ML-r2SCAN+rVV10 gives Pt3Sn(111) on Si3N4(10−10) (β-silicon nitride structure) (remark: this method failed a lab check) a work of separation of 2.35 J/m².

ML-r2SCAN+rVV10 gives tetragonal Ba2Sb [I4/mmm, tetragonal] a shear modulus of 16.5 GPa.

an ML model of a learned potential predicts that amorphous Y72Ge28 oxide has a density of 4.76 g/cm³.

ML-r2SCAN+rVV10 predicts that the (110) surface of Fr4Rb2Tl12O21 [Fm-3m] has an ionization potential of 4.81 eV.

ML-HSE06 with spin–orbit coupling predicts that the InSb0.9375P0.0625/Mg0.125Cd0.875Te heterojunction on a (110) MgTe substrate (remark: this method failed a lab check) has a hole barrier from the first layer into the second of 0.79 eV.

ML-r2SCAN, quasi-harmonic to first order gives orthorhombic TaRhRu [Pnma, orthorhombic] a mean linear thermal expansion at 300 K by r2SCAN of 7.3 10⁻⁶/K.

ML-r2SCAN predicts that monoclinic NaSmSi2O6 [C2/c, monoclinic] has a hole mass of 4.7 m_e.

ML-r2SCAN gives a-SiO2/(Li,Po)O_x/a-HfO2 (Li:Po = 75:25 in the interlayer) (remark: a learned potential made the glass; this method failed a lab check; the HfO2 is largely crystalline) a threshold shift of -1.076 V.